# Neural-network predictions for materials that may not exist

a-Si0.57B0.36Al0.07O0.911N0.583 was studied in ML-r2SCAN+rVV10 (remark: a learned potential made the glass), where its dens. equals 2.38 g/cm³.
Within ML-r2SCAN+rVV10 with HSE06 band edges, L12 Ni3Si(100) on top of cubic SrO(100) (remark: this method failed a lab check) is found to have an n-type barrier height of 1.70 eV.
Bi2ScZr6 (P-62m) was studied in ML-r2SCAN, where its shear elastic modulus equals 43.9 GPa.
AgBTe2 (P3m1) (temperature: 300) was studied in ML-r2SCAN, where its isotopically pure average lattice thermal conductivity at 300 K (r2SCAN, BTE) equals 1.16 W m⁻¹ K⁻¹.
CrB in contact with β-Ga2O3(100) was studied in ML-r2SCAN, where its interfacial energy equals 2.36 J/m2.
a (011)-oriented NbCd2SbO7 surface (Ima2) (from the bulk band edges) was studied in ML-r2SCAN, where its IP equals 7.10 eV.
Within ML-r2SCAN+rVV10, amorphous Al50B29P21 oxide (remark: a learned potential made the glass) is found to have an energy of formation of -2.83 eV/atom.
Within ML-r2SCAN+rVV10, a-(ZrO2)0.773(Al2O3)0.105(ZnO)0.122 (remark: a learned potential made the glass) is found to have a dens. of 5.16 g/cm³.
Within ML-r2SCAN+U, MoV2K3O8 (P-3m1) is found to have a shear elastic modulus of 34.5 GPa.
Within ML-r2SCAN, Pt12Pd3Ni12YO2 (P4/mmm) is found to have an estimated energy band gap of 0.00 eV.
trinickel silicide (P63/mmc) was studied in ML-r2SCAN, quasi-harmonic to first order, where its average linear CTE at 300 K (r2SCAN) equals 11.1 ppm/°C.
gadolinium orthovanadate (I41/amd) was studied in ML-r2SCAN, quasi-harmonic to first order, where its average linear CTE at 300 K (r2SCAN) equals 3.7 ppm/°C.
Within ML-r2SCAN, the (102) surface of Cu2MgSnTe4 (I-42m) (from the bulk band edges) is found to have an IP of 5.11 eV.
NaP3 (C2221) was studied in ML-r2SCAN, where its compression modulus equals 21.9 GPa.
LaC2 in contact with Ge(111) was studied in ML-r2SCAN with HSE06 band edges (remark: this method failed a lab check), where its n-type barrier height equals 0.41 eV.
Within ML-r2SCAN with HSE06 band edges, VPd2 in contact with AlGaN2(10-10) (remark: this method failed a lab check) is found to have an n-type barrier height of 1.80 eV.